Rough figures, taken from calculations and perturbed at random

Compound; Symmetry; Case; Method; Result
corundum (Al₂O₃); -; nearest-neighbor Hf_Al–N_O pair; approximate HSE06 hybrid DFT; E_b for (Hf_Al-N_O) (q = 0) formed from Hf_Al (q = +1) + N_O (q = -1) (positive = bound) 1.03 eV
polar orthorhombic HfO₂; Pca2₁, orthorhombic; nearest-neighbor Ti_Hf–Hᵢ pair; approximate HSE06 hybrid DFT; E_b for Fermi energy at mid-gap (positive = bound) 0.13 eV